A fitted model's guesses for known or invented materials

| Formula | Symmetry | Theory | r2SCAN band gap with spin-orbit coupling [eV] |
|---|---|---|---|
| O$_{24}$Rb$_{8}$Se$_{6}$Zr | C2/m | ML-r²SCAN with spin–orbit coupling | 4.26 |